Approximate values: calculated results with some random noise added.

[approximate DFT (r2SCAN)] The GB segregation energy at the energetically preferred site for Os-doped Pd at 500 K is -0.52 eV.
With the approximate HSE06 with spin–orbit coupling functional, the VBO (GaAs0.625P0.375 − Al0.6875Ga0.3125As) for GaAs1−xPx (x = 0.375)/AlxGa1−xAs (x = 0.6875), coherently strained to (110)-oriented GaAs works out to about 0.4 eV.
The entry for Ca on Zr's site next to Sr on Zr's site in monoclinic ZrO2 (P21/c) (remark: the host may rearrange around Ca_Zr–Sr_Zr(-2)) records the approximate hybrid DFT (HSE06) metastable (1−/2−) double acceptor level below the conduction band as 3.9 eV.
In the approximate DFT (r2SCAN) description of substitutional Se on Ge or Si sites at the Si0.5Ge0.5/Si(111) interface (0.65×10¹⁴/cm²) (remark: the alloy is an ordered stand-in), the segregation energy from bulk Si0.5Ge0.5 is -0.1 eV.
As for substitutional P on Ge site 3 of plane 2, with 2 Ge and 2 Si nearest neighbors, in wide sample 1 of an amorphous Ti0.50(Si,Ge)0.50 contact to Si0.5Ge0.5, the E_seg (bulk → site) with approximate r2SCAN (VASP, relaxed) comes out at -0.97 eV.
Evaluating the lowest calculated energy vs. the NN pair (charge +1, separation 3.14 Å) for the F_{O}–Ga_{Al} center in theta-alumina with approximate DFT (r2SCAN) gives 0.1 eV.
With exchange and correlation described by approximate hybrid DFT (HSE06), the (0/1−) acceptor level above the valence band for a vacancy of Si next to interstitial O in diamond cubic Si (Fd-3m) is about 0.76 eV.
For a system consisting of Li on Zn's site next to a vacancy of In in InGaZnO4 (P2/m, an ordered alloy) (remark: Li_Zn–v_In(0) can rearrange into a lower defect; the host may rearrange around Li_Zn–v_In(0); Li_Zn–v_In can rearrange into a lower defect; the host may rearrange around v_In(0)), the approximate hybrid DFT (HSE06) association energy (energy released on pairing) for neutral defects is 0.78 eV.
Turning to O in an interfacial interstitial site of the Ge-on-Si(001) heterostructure (1.69×10¹⁴/cm²) (remark: a nearly equal site gives another shift), the approximate hybrid DFT (HSE06) partition energy ΔE_part (in Ge relative to in Si) amounts to 1.60 eV.
According to approximate DFT (r2SCAN), the impurity-vacancy binding energy (positive for attraction) for diffusion of the Ag_{Ni}-V_{Ni} complex in fcc nickel equals about 0.23 eV.
In this work, the solute segregation energy ΔE_seg referenced to a bulk-like site in Ge for Tl in place of Ge or Si at the interface of Ge on Si(001) (1.69×10¹⁴ per cm²) at the approximate DFT (r2SCAN) level is 0.12 eV.
Based on approximate hybrid DFT (HSE06), the association energy (energy released on pairing) for neutral defects for a vacancy of C next to interstitial H in 4H-SiC (P63mc) is estimated at about 3.1 eV.
With exchange and correlation described by approximate DFT (r2SCAN), the energy barrier for three-dimensional migration for O migration by the interstitial mechanism in Au (Fm-3m, fcc) is 0.61 eV.
Applied to Mg migration by the vacancy mechanism in Al2O3 (R-3c, corundum, on Al's site, paired with a vacancy of Al, charge -4) (remark: 1 of the search's elastic bands or relaxations gave no result, which could hide a lower path; The guest and the vacancy have formal charges of one sign, so they may repel, and be kept together only by the definition), approximate DFT (r2SCAN) gives the energy of the highest-lying transition state in which the impurity atom moves as 2.4 eV.
For a system consisting of the Ge_{Zr}–Sc_{Zr} center in monoclinic zirconia, the approximate hybrid DFT (HSE06) association energy (energy released on pairing) for neutral defects is about 0.67 eV.
For the association energy (energy released on pairing) for As_{Ge}^{1+} + P_{Ge}^{1+} -> (As_{Ge}-P_{Ge})^{2+} of the As_{Ge}–P_{Ge} center in diamond-cubic germanium (Fd-3m), approximate hybrid DFT (HSE06) yields about -1.1 eV.
The approximate r2SCAN+rVV10 with HSE06 band edges result for the CBO (InN − RbHoS2) of P63mc InN(0001)A on R-3m RbHoS2(0001) (remark: 4f levels left out) is -2.60 eV.
